{"compound": "Sc₃Se₄Te", "space_group": "C2/c", "system": "(11-1) facet, from the bulk band edges", "method": "ML-r2SCAN", "valence band maximum below the vacuum level [eV]": 5.63}
{"compound": "Sn₂Te₅Zn₃", "space_group": "Cm", "system": "(010) facet, from the bulk band edges", "method": "ML-HSE06", "valence band maximum below the vacuum level [eV]": 4.78}
{"compound": "Ag₃P₁₁", "space_group": "P4₂/m", "system": "(101) facet, from the bulk band edges", "method": "ML-r2SCAN+rVV10", "valence band maximum below the vacuum level [eV]": 5.16}
{"compound": "sodium metatantalate", "space_group": "Pnma", "system": "(010) facet, from the bulk band edges", "method": "ML-r2SCAN", "valence band maximum below the vacuum level [eV]": 5.60}
{"compound": "Cd₂SSe₇Si₃", "space_group": "Cm", "system": "(010) facet, from the bulk band edges", "method": "ML-r2SCAN", "valence band maximum below the vacuum level [eV]": 6.37}
{"compound": "BaF₈Pu₂", "space_group": "P-1", "system": "(-111) facet, from the bulk band edges", "method": "ML-r2SCAN+U", "valence band maximum below the vacuum level [eV]": 4.75}
{"compound": "BaF₆Re", "space_group": "P-1", "system": "(001) facet, from the bulk band edges", "method": "ML-HSE06", "valence band maximum below the vacuum level [eV]": 7.43}
{"compound": "Cs₃MgSi₄", "space_group": "Pnma", "system": "(101) facet, from the bulk band edges", "method": "ML-r2SCAN", "valence band maximum below the vacuum level [eV]": 2.31}
{"compound": "Co₂Mn₃O₂₀Sr₉Ta₂", "space_group": "Imm2", "system": "(132) facet, from the bulk band edges", "method": "ML-r2SCAN+U", "valence band maximum below the vacuum level [eV]": 3.37}
{"compound": "HgZn2Te3", "space_group": "Cc", "system": "(010) surface, from the bulk band edges", "method": "ML-HSE06", "valence band maximum below the vacuum level [eV]": 5.48}
{"compound": "strontium carbonate", "space_group": "R-3c", "system": "(10-10) facet, from the bulk band edges", "method": "ML-r2SCAN", "valence band maximum below the vacuum level [eV]": 6.23}
{"compound": "InN₄Y₃", "space_group": "I4/mmm", "system": "(107) facet, from the bulk band edges", "method": "ML-r2SCAN", "valence band maximum below the vacuum level [eV]": 3.57}